Output of a DFT surrogate for real and hypothetical materials.

Task: estimate the ML-r2SCAN+rVV10 result for amorphous Ta62Zr17Si12Hf9 oxide (remark: a learned potential made the glass).
Answer: formation energy -3.17 eV per atom

Task: estimate the ML-r2SCAN+rVV10 result for amorphous Na77Si23 oxide (remark: a learned potential made the glass).
Answer: formation energy -2.33 eV per atom

Task: estimate the ML-r2SCAN+rVV10 result for amorphous Si-Zr-Mg-O-N (cation ratio Si:Zr:Mg = 81:11:8, N/(N+O) = 0.35) (remark: a learned potential made the glass).
Answer: formation energy -2.29 eV per atom

Q: What does ML-r2SCAN+rVV10 give for amorphous Hf53Zr24Al13Nb10 oxide (remark: a learned potential made the glass)?
A: The formation energy is -3.55 eV per atom.

Q: What does ML-r2SCAN give for Fe–La–Co glass (68 at.% Fe, 17 at.% La and 15 at.% Co) (remark: a learned potential made the glass)?
A: The formation energy is 0.12 eV per atom.

Q: What does ML-r2SCAN+rVV10 give for amorphous Ga–Sb–Se (28 at.% Ga, 17 at.% Sb and 55 at.% Se) (remark: a learned potential made the glass)?
A: The formation energy is -0.45 eV per atom.

Q: What does ML-r2SCAN+rVV10 give for amorphous Zn–C (38 at.% Zn and 62 at.% C, 3.042 g/cm3) (remark: a learned potential made the glass)?
A: The formation energy is 0.42 eV per atom.

Task: estimate the ML-r2SCAN+rVV10 result for amorphous La59Al41 oxide (remark: a learned potential made the glass).
Answer: formation energy -3.54 eV per atom